Estimates for ideal, clean interfaces

{"compound": "Tl(0001) on layered boron nitride-type BN(0001)", "method": "surrogate r2SCAN+rVV10", "remark": "this method failed its lab check", "work of separation [J/m²]": 0.36}
{"compound": "Pm-3m TbHg(110) on P63/mmc Ru2B3(10-10)", "method": "surrogate r2SCAN+rVV10", "work of separation [J/m²]": 3.26}
{"compound": "GeF2(011) (P212121)/Ca3WO6(001) (P21/c) interface", "method": "surrogate r2SCAN+rVV10", "work of separation [J/m²]": 1.47}
{"compound": "P63/mmc Sm(0001) on P63/mmc Os(0001)", "method": "surrogate r2SCAN+rVV10", "work of separation [J/m²]": 3.91}
{"compound": "F-43m LuNiSb(110) on F-43m ScAuSn(110)", "method": "surrogate r2SCAN+rVV10", "work of separation [J/m²]": 3.3}
{"compound": "Fm-3m BaF2(111) on Pnma ThSe2(001)", "method": "surrogate r2SCAN+rVV10", "work of separation [J/m²]": 1.07}
{"compound": "Tl(0001) on diamond-type C(001)", "method": "surrogate r2SCAN+rVV10", "remark": "this method failed its lab check", "work of separation [J/m²]": 1.15}
{"compound": "Sn(101) (I41/amd)/Nb(100) (Im-3m) interface", "method": "surrogate r2SCAN+rVV10", "work of separation [J/m²]": 3.27}